amorphous Si$_{30.6}$Al$_{2.9}$Hf$_{2.5}$O$_{50.5}$N$_{13.4}$ was studied in ML-r²SCAN (remark: a learned potential made the glass), where its formation energy equals -2.47 eV/atom.
Within ML-r2SCAN on a learned potential's paths, O migration by the vacancy mechanism in Fe2O3 [R-3c] (charge: -2, path: the easiest) is found to have a migration barrier of 1.29 eV.
LiCl(100) on top of InP(110) was studied in ML-r2SCAN+rVV10 (remark: this method failed a lab check), where its work of separation equals 0.24 J/m².
Al$_{3}$Sc(111)/tetragonal zirconia-type ZrO$_{2}$(101) was studied in ML-r2SCAN+rVV10 with HSE06 band edges, where its electron barrier equals 1.29 eV.
Within ML-r2SCAN+rVV10, ScCuGeSe$_{3}$ [P2$_{1}$/m, monoclinic] is found to have a hole mass of 0.86 m_e.
the SrSn$_{0.5}$Hf$_{0.5}$O$_{3}$/PbTiO$_{3}$ heterojunction, strained to BaSnO$_{3}$ (001) was studied in an ML model of a dielectric-dependent hybrid + spin-orbit coupling (remark: this method failed a lab check), where its hole barrier from the first layer into the second equals -1.62 eV.
Within ML-r2SCAN+rVV10 with HSE06 band edges, Fm-3m SrSe(100) on P63/mmc InGaO3(0001) is found to have a valence offset (film less substrate) of 2.53 eV.
Within ML-r²SCAN, amorphous Al$_{30.1}$Mg$_{16.2}$O$_{38.1}$N$_{15.6}$ (remark: a learned potential made the glass) is found to have a formation energy of -2.41 eV/atom.
Within ML-r2SCAN and HSE06, barium mercury iridium oxide (Ba$_{2}$HgIrO$_{6}$) [I4/m, tetragonal] is found to have a static dielectric constant of 24.8.
A (001)-oriented surface of neodymium yttrium oxide (NdYO$_{3}$) [Pnma, orthorhombic] was studied in ML-r²SCAN (remark: 4f levels left out), where its ionization potential equals 5.45 eV.
Ag2CuPSe4 [I-4] was studied in ML-GW (G0W0@HSE06), where its predicted band gap equals 1.32 eV.
Within ML-r2SCAN+rVV10 with HSE06 band edges, a SrN$_{6}$(011)/Sr$_{2}$TiO$_{4}$(001) junction is found to have a valence offset (film less substrate) of -1.23 eV.
Ba$_{6}$Sn$_{2}$OP [Fm$\bar{3}$m, cubic] was studied in ML-r²SCAN, where its predicted band gap equals 0.00 eV.
Within ML-r²SCAN, the Li-Cu-Al compound Li$_{2}$CuAl [F$\bar{4}$3m, cubic] is found to have a resistivity at 300 K of 5.8 μΩ cm.
C$_{16}$H$_{8}$Cl$_{2}$Pt$_{6}$NiO$_{4}$ [P3m1, trigonal] was studied in ML-r2SCAN+rVV10, where its shear modulus equals 20.7 GPa.
A Cu vacancy in copper scandium gallium sulfide (Cu$_{2}$ScGaS$_{4}$) [I$\bar{4}$, tetragonal] was studied in ML-DD-RSH-CAM (remark: further charges may be stable), where its transition level above valence band (0/-1) equals 0.38 eV.
Within ML-r²SCAN, a (001)-oriented surface of Cu-Ga compound Cu$_{13}$Ga$_{3}$ [Amm2, orthorhombic] is found to have a surface energy of 1.38 J/m².
Within ML-r2SCAN+U, Ta8Fe7CoO32 [P2/m] (remark: without LO-TO splitting) is found to have a highest zone-center phonon frequency of 869 cm⁻¹.
VPd2 on Ga2AsP(001) was studied in ML-r2SCAN with HSE06 band edges (remark: this method failed a lab check), where its electron barrier equals 1.10 eV.
ordered Mg$_{1.5}$Zn$_{0.5}$Pd [Pnma, orthorhombic] was studied in ML-r²SCAN, where its formation energy equals -0.50 eV per atom.
Ga2SiN3 [P31m] was studied in ML-r²SCAN (remark: without LO-TO splitting), where its highest zone-center phonon frequency equals 854 cm⁻¹.
Within ML-HSE06, amorphous Si$_{19.6}$Ta$_{10.4}$Ti$_{1.6}$O$_{68.4}$ (remark: a learned potential made the glass) is found to have a predicted gap with tail states of 5.10 eV.
Ir(111)/BeO(11$\bar{2}$0) was studied in ML-r2SCAN+rVV10 with HSE06 band edges, where its electron barrier equals 5.76 eV.
Within ML-rev-vdW-DF2, MoSeO [P-3m1] is found to have a formation energy of -1.27 eV per atom.